V(110) on LaAlO3(10−10) (rhombohedral perovskite structure); ML-r2SCAN+rVV10 (remark: this method failed a lab check); ideal work of separation 2.11 J/m^2
Ti5Si3 on GaSb(110); ML-r2SCAN; interface energy 1.00 J/m^2
SrCa4P8 [C2/m]; ML-r2SCAN; ion-clamped dielectric constant 8.1
AgIn2Al2Sb3Se2 [I-4m2]; ML-r2SCAN; high-frequency dielectric constant ε∞ (r2SCAN) 10.6
yttrium(0001) contact to monolayer antimony telluride; ML-r2SCAN+rVV10 with HSE06 band edges (remark: this method failed a lab check); n-type SBH -0.13 eV
a-La0.72Y0.28O1.5; ML-r2SCAN (remark: a learned potential made the glass); estimated band gap (tail states included) 3.69 eV
HfAu2Al2 [F-43m]; ML-r2SCAN; estimated E_gap 0.00 eV
(11-1) LuBiO4 surface [P2/c]; ML-r2SCAN; E_vac − E_VBM 6.77 eV
Ga2Sb7O6 [C2/m]; ML-r2SCAN; formation energy from the elements -1.11 eV/atom
In0.6875Al0.3125As0.8125P0.1875–In0.75Al0.25As0.8125Sb0.1875 heterointerface, pseudomorphic on InP(001); ML-HSE06+SOC (remark: this method failed a lab check); valence band lineup (first layer measured from the second layer) -0.42 eV
AgHF2 [Pnnm]; ML-HSE06; estimated E_gap 3.58 eV
amorphous Ge45Al7Te32Se16; ML-HSE06 (remark: a learned potential made the glass); estimated band gap excluding tail states 1.48 eV
Fe3Zr3Ga2 [Pmmm]; ML-r2SCAN; estimated E_gap 0.00 eV
Nb3Cu2C2 [P3m1]; ML-r2SCAN; bulk elastic modulus 199 GPa
(110) Ir2Zn3 surface [C2/m]; ML-r2SCAN; specific surface energy 1.51 J/m^2
vanadium pentoxide (001)/ruthenium(0001) interface; ML-r2SCAN+rVV10 (remark: this method failed a lab check); ideal work of separation 1.36 J/m^2
Co2GeTe5 [Pnnm], (010) surface; ML-r2SCAN+rVV10; electron work function 4.87 eV
Hf-terminated strontium hafnate (101)/potassium(110) interface; ML-r2SCAN+rVV10 with HSE06 band edges; n-type SBH 0.90 eV
LiBa4Sb3O12 [Im-3m]; ML-r2SCAN; effective mass of electrons 0.40 m_e
cubic strontium zirconate (110) on top of orthorhombic barium zinc fluoride (010); ML-r2SCAN+rVV10 with HSE06 band edges; valence band lineup (film measured from the substrate) 2.51 eV
(10-14) KTaBr6 surface [R-3]; ML-r2SCAN+rVV10; specific surface energy 0.19 J/m^2
AgC3S5N5 [P21/c]; ML-r2SCAN; effective mass of electrons 5.5 m_e
CaGeWO5 [Cm]; ML-HSE06; static dielectric constant κ 21.5
SrCaZnGa [Amm2]; ML-r2SCAN; formation energy from the elements -0.33 eV/atom
Ga4PtC3 [P63/mmc]; ML-HSE06; estimated E_gap 0.00 eV
NaLi6RhC2O10 [P-1]; ML-HSE06; estimated E_gap 3.48 eV
titanium aluminide/zinc telluride (001) interface; ML-r2SCAN; interface energy 0.66 J/m^2
Ag2CdSiTeSe3 [Cm], In_Cd defect; ML-DD-RSH-CAM (remark: further charges may be stable); (+1/0) CTL above the VBM 1.35 eV
Li2ZnSn [F-43m]; ML-r2SCAN; formation energy from the elements -0.33 eV/atom
(310) CaAl11 surface [I41/amd]; ML-r2SCAN; specific surface energy 0.86 J/m^2
nickel disilicide (110) contact to monolayer germanium monosulfide; ML-r2SCAN+rVV10 with HSE06 band edges (remark: this method failed a lab check); n-type SBH 1.22 eV
La$_2$CuScS$_5$ [Cmc2$_1$], erbium incorporated on the copper sublattice; ML-r2SCAN with HSE06 band edges (remark: further charges may be stable; 4f levels left out); (+1/0) CTL above the VBM 1.21 eV